Output of a DFT surrogate for materials that may not exist (not first-principles results):

Task: estimate the ML-BEEF-vdW, on RPBE's structures result for a (011̄2)-oriented trigonal HfNb₃C₄ surface [P3̄m1].
Answer: E_ads of CO (BEEF-vdW) -1.36 eV

Task: estimate the ML-r²SCAN result for the (103) surface of ZrTiSb [P4/nmm].
Answer: ΔE_H* (r2SCAN) -1.38 eV

Q: What does ML-r²SCAN give for the (01-1) surface of Sr2Pd6P [P-1]?
A: The ΔE_NH₃* (r2SCAN) is -0.91 eV.

Task: estimate the ML-r²SCAN result for a (111̄)-oriented monoclinic HfGeSi surface [C2/c].
Answer: ΔE_H* (r2SCAN) -0.27 eV

Task: estimate the ML-RPBE result for a (111)-oriented tetragonal MoFeSb surface [P4/nmm].
Answer: adsorption energy of atomic carbon at the GGA-RPBE level 2.12 eV

Q: What does an ML model of the study of adsorption in HSE06+D4 (starting from r2SCAN's structures) give for a (310)-oriented orthorhombic La₂NiCu₃ surface [Imm2]?
A: The HSE06-D4 adsorption energy of CO is -2.09 eV.

Q: What does ML-r²SCAN give for the (112) surface of ZnCoNi2 [I4/mmm]?
A: The ΔE_H* (r2SCAN) is -0.67 eV.

Q: What does ML-RPBE give for a (0001)-oriented rhombohedral CaGeH surface [R3̄m]?
A: The adsorption energy of atomic carbon at the GGA-RPBE level is 4.05 eV.

Task: estimate the ML model of the study of adsorption in HSE06+D4 (starting from r2SCAN's structures) result for a (0001)-oriented hexagonal HfIr₆Si₄ surface [P6̄m2].
Answer: energy of adsorption of fluorine from D4-corrected HSE06 -1.54 eV

Q: What does ML-RPBE give for a (112)-oriented tetragonal Au₄P₅ surface [P4̄c2]?
A: The adsorption energy of atomic nitrogen at the GGA-RPBE level is 0.63 eV.

Q: What does ML-RPBE give for a (001)-oriented monoclinic Sc₂Zr₂Rh₂Ag₅ surface [P2/m]?
A: The adsorption energy of atomic nitrogen at the GGA-RPBE level is 0.86 eV.

Task: estimate the ML-RPBE result for a (201̄)-oriented monoclinic Cd(NH₃)₂Cl₂ surface [C2/m].
Answer: adsorption energy of atomic hydrogen at the GGA-RPBE level 1.38 eV